README: all listed values are machine-learned estimates of what the stated method would give and should not be cited as calculations or measurements. Some random noise has been added.

We report the ML-estimated HSE06 neutral-pair binding energy (positive when the pair is more stable than its separate neutral parts) for the nearest-neighbour configuration of the Pt_i defect and the H_O substitutional defect in SiO2 as 5.3 eV.
The value we adopt for the ML-estimated r2SCAN+rVV10 interfacial work of separation of Ag(111) on tetragonal zirconia-type HfO2(101) with C impurities at 8.9e14 cm⁻² where the two meet (remark: this method failed a lab check: a work of adhesion's change between two substrates) is about 0.7 J/m².
With the ML-estimated HSE06 functional, the pair binding strength (energy by which the neutral pair lies below its separate neutral constituents) for a single W interstitial and Pt at a site normally held by Si in adjacent positions in the SiGe, ordered as zinc blende (the real alloy is random) lattice works out to 1.7 eV.
ML-estimated HSE06 puts the pairwise binding energy for the first-neighbour pair formed by substitutional Au on the Si site and the C_i defect in SiGe, ordered as zinc blende (the real alloy is random) (remark: all defects neutral) at 0.96 eV.
In ML-estimated HSE06, the pair dissociation energy (energy needed to split the neutral pair into isolated neutral defects) associated with Nb substituting for Ge and interstitial Li side by side in SiGe is about 0.83 eV.
Within ML-estimated HSE06, the defect-pair binding energy for SiGe, ordered as zinc blende (the real alloy is random) with substitutional Ni on the Si site sitting right next to a single Fe atom replacing Si (remark: all defects neutral) comes to 0.40 eV.
Using ML-estimated HSE06, we find that the association energy (energy released on pairing, with all species neutral) for bixbyite In2O3 containing a single Zn atom replacing In and Si at a site normally held by In as nearest neighbours is 2.6 eV.
Based on ML-estimated HSE06, the binding energy (neutral pair relative to its separate neutral parts, positive if bound) for an empty O lattice site in the first coordination shell of the Ni-on-Hf substitution in HfO2 (P21/c) is estimated at 4.98 eV.
What does ML-estimated HSE06 give for the binding energy of a vacancy on the Ge sublattice in the first coordination shell of Hf occupying one Ge site in SiGe (F-43m) (remark: all defects neutral)? 2.5 eV.
If you need the work of separation (relaxed separated slabs minus the joined interface, per unit area, with the impurity on its preferred side) for the interface between Ag(111) and LaInO3(010) (orthorhombic perovskite structure) containing a sheet density of 7.9e14 N atoms per cm² (remark: this method failed a lab check: a work of adhesion's change between two substrates), ML-estimated r2SCAN+rVV10 gives 0.6 J/m2.
Estimated neutral-pair binding energy (positive when the pair is more stable than its separate neutral parts) for the Zr-on-Ge substitution next to a single O atom replacing Si in SiGe (ML-estimated HSE06): 3.7 eV.
As for the first-neighbour pair formed by interstitial Mn and Ta substituting for W in bulk 2H-WSe2 (remark: all defects neutral), the pairwise binding energy with ML-estimated HSE06 comes out at 1.3 eV.
ML-estimated r2SCAN+rVV10 | Cu(111) in contact with TaN-ended ε-TaN-type TaN(11-21) across an interface containing F impurities at 1.4e15 cm⁻² (remark: this method has passed no lab check, and failed one on pairs that react) | separation energy per unit area (after relaxation, impurity kept on the side that minimizes the energy) | 0.8 J/m2
Going by ML-estimated r2SCAN, the segregation energy (negative when the best interface site is more stable than a site inside the semiconductor) for LaSn3 on Si(001) with an interstitial Al atom at the interface (remark: an idealized interface) should be about -2.24 eV.
For Cr(110) in contact with Na2O(111) (antifluorite structure) across an interface containing a sheet density of 8.7e14 O atoms per cm² (remark: not checked against measurements), the relaxed work of separation at the ML-estimated r2SCAN level of theory is 0.38 J/m2.
With ML-estimated r2SCAN, the interfacial work of separation (both surfaces relaxed, impurity retained by the one that binds it more strongly) for MgB2(10-11) (aluminium diboride structure) coated with In(101), with S impurities at 4.4e14 cm⁻² at the boundary (remark: not checked against measurements) is 0.7 J/m2.
The ML-estimated r2SCAN value of the impurity-modified work of separation for the Tl(0001)/B-ended aluminium diboride-type TaB2(0001) junction incorporating O at an areal density of 13.5 nm^-2 (remark: not checked against measurements) is 0.6 J/m2.
